Predictions of a model fitted to DFT for materials that may not exist (not simulated directly):

We ran ML-r2SCAN on Mg2ZrAl (P4/mmm) and found that its ΔEf is -0.19 eV/atom.
We ran ML-r2SCAN on Lu2NpNb2SO7 (No. 166) and found that its ΔEf is -3.14 eV/atom.
When In4Ge3 (No. 38) is calculated with ML-r2SCAN, the ΔEf is 0.08 eV/atom.
We ran ML-r2SCAN on Hf2NiPt9 (No. 123) and found that its ΔEf is -0.78 eV/atom.
When BiAu3Se5S (No. 12) is calculated with ML-HSE06, the ΔEf is -0.13 eV/atom.
We ran ML-r2SCAN on Y2VMoSi2C (No. 162) and found that its ΔEf is -0.65 eV/atom.
We ran ML-r2SCAN on BiRh2S4 (No. 227) and found that its ΔEf is -0.47 eV/atom.
We ran ML-r²SCAN+rVV10 on U5Se2S6 (No. 123) and found that its ΔEf is -1.82 eV/atom.
When ordered ZnTe0.5S0.5 (No. 122) is calculated with ML-r2SCAN, the ΔEf is -0.74 eV/atom.
When Ag3Ca2UO6 (P63) is calculated with ML-r²SCAN+U, the ΔEf is -2.27 eV/atom.
We ran ML-r2SCAN on Ca8Mn3Si16Ag4Ru (No. 10) and found that its ΔEf is -0.40 eV/atom.
We ran ML-r2SCAN on Ca2MnCr2TiO8 (No. 31) and found that its ΔEf is -2.83 eV/atom.